Estimates, from a fitted model

The ML-estimated formation enthalpy per atom of Re0.48Os0.52 at room temperature is -0.19 eV/atom. The ML-estimated formation enthalpy per atom of Sr2DyVO6 at room temperature is -3.2 eV/atom. The ML-estimated formation enthalpy per atom of TiCu2Hg at room temperature is -0.09 eV/atom. The ML-estimated formation enthalpy per atom of Ca0.98Er0.02F2.038 at room temperature is -4.2 eV/atom. The ML-estimated formation enthalpy per atom of YCr3AgCl13 at room temperature is -1.6 eV/atom. The ML-estimated formation enthalpy per atom of RbBr3 at room temperature is -1.1 eV/atom. The ML-estimated formation enthalpy per atom of Al2Ni at room temperature is -0.40 eV/atom. The ML-estimated formation enthalpy per atom of LaSc2 at room temperature is -0.13 eV/atom.